Machine-learning estimates, not calculations

We ran estimated r2SCAN+rVV10 on CsCl-type SmRh(111) on top of trigonal Ti6O(0001) and found that its work of separation W_sep is 4.05 J/m².
We ran estimated r2SCAN+rVV10 on tetragonal Zr3Si(100) on top of CsCl-type NdCd(100) and found that its work of separation W_sep is 2.84 J/m².
When Fd-3m YNi2(110) on Cmc21 MoP2(010) is calculated with estimated r2SCAN+rVV10, the work of separation W_sep is 3.18 J/m².
When cubic CoAl2O4(111) on top of hexagonal WSe2(0001) is calculated with estimated r2SCAN+rVV10, the work of separation W_sep is 0.34 J/m².
When hexagonal Hf2S(10-10) on top of tetragonal Sn(101) is calculated with estimated r2SCAN+rVV10, the work of separation W_sep is 1.86 J/m².
When P63/mmc InGaO3(0001) on Pnma SrZnO2(100) is calculated with estimated r2SCAN+rVV10, the work of separation W_sep is 1.45 J/m².
When Cu3Au(111) on Ta2Si(112) (CuAl2 structure) is calculated with estimated r2SCAN+rVV10 (remark: this method has passed no lab check, and failed one on pairs that react), the work of separation W_sep is 3.24 J/m².
We ran estimated r2SCAN+rVV10 on P63/mmc Ta3AlC2(0001) on Fm-3m Rb2PbCl6(111) (remark: this method failed a lab check: work of separation) and found that its work of separation W_sep is 2.39 J/m².
When rhombohedral Pt2Te3(0001) on top of orthorhombic BaPbO3(110) is calculated with estimated r2SCAN+rVV10 (remark: this method failed a lab check: work of separation), the work of separation W_sep is 0.75 J/m².
When orthorhombic V2C(010) on top of antiperovskite Ti3InN(111) is calculated with estimated r2SCAN+rVV10, the work of separation W_sep is 4.44 J/m².
We ran estimated r2SCAN+rVV10 on hexagonal NbSe2(0001) on top of B2 ErMg(111) and found that its work of separation W_sep is 2.78 J/m².
When α-Al(100) on top of trigonal Ti3O(0001) is calculated with estimated r2SCAN+rVV10, the work of separation W_sep is 3.74 J/m².
When P63/mmc PdTe(10-10) on R-3m SrCN2(11-20) is calculated with estimated r2SCAN+rVV10 (remark: this method failed a lab check: work of separation), the work of separation W_sep is 0.46 J/m².
When hexagonal YB2(10-11) on top of cubic CaF2(111) is calculated with estimated r2SCAN+rVV10 (remark: this method failed a lab check: work of separation), the work of separation W_sep is 0.84 J/m².
When cubic TiRu(100) on top of monoclinic Ga2Se3(010) is calculated with estimated r2SCAN+rVV10 (remark: this method failed a lab check: work of separation), the work of separation W_sep is 2.45 J/m².
We ran estimated r2SCAN+rVV10 on Fd-3m ScNi2(111) on R-3m RbYS2(0001) (remark: this method failed a lab check: work of separation) and found that its work of separation W_sep is 0.34 J/m².